Properties predicted by machine learning for real and hypothetical materials:

At the ML-r²SCAN level, the (021) orthorhombic MgPdO3 surface (Cmcm, orthorhombic) (from the bulk band edges) shows a valence band maximum below the vacuum level of 7.07 eV. According to ML-r2SCAN+U, a (011)-oriented surface of orthorhombic K2VO(Si2O7) (P212121, orthorhombic) (from the bulk band edges) has a valence band maximum below the vacuum level of 6.31 eV. According to ML-r²SCAN, the (0001) rhombohedral Cs2TiW3O12 surface (R-3m, rhombohedral) (from the bulk band edges) has a valence band maximum below the vacuum level of 5.57 eV. According to ML-r2SCAN+U, the (100) orthorhombic Mn3TiO4F2 surface (Pnma, orthorhombic) (from the bulk band edges) has a valence band maximum below the vacuum level of 5.43 eV. At the ML-HSE level, a (113)-oriented surface of orthorhombic PbCoO(BO3) (Pnma, orthorhombic) (from the bulk band edges) shows a valence band maximum below the vacuum level of 6.62 eV. According to ML-r2SCAN+rVV10, the (010) surface of Tl2MoS4 (Pnma) (from the bulk band edges) has a valence band maximum below the vacuum level of 6.08 eV. According to ML-HSE, the (100) surface of Li2BeZnAs2 (I-42d) (from the bulk band edges) has a valence band maximum below the vacuum level of 4.31 eV. At the ML-HSE level, the (010) orthorhombic Gd3InO6 surface (Cmc21, orthorhombic) (from the bulk band edges) shows a valence band maximum below the vacuum level of 7.20 eV. According to ML-r2SCAN+U, the (010) monoclinic FeCrO3 surface (P21/c, monoclinic) (from the bulk band edges) has a valence band maximum below the vacuum level of 5.89 eV. At the ML-r²SCAN level, the (010) triclinic Sr5Al2N7 surface (P-1, triclinic) (from the bulk band edges) shows a valence band maximum below the vacuum level of 2.07 eV. According to ML-HSE, the (001) monoclinic scandium orthoniobate surface (C2/m, monoclinic) (from the bulk band edges) has a valence band maximum below the vacuum level of 7.99 eV. According to ML-r²SCAN, the (100) monoclinic SrSi2O5 surface (C2/c, monoclinic) (from the bulk band edges) has a valence band maximum below the vacuum level of 6.71 eV.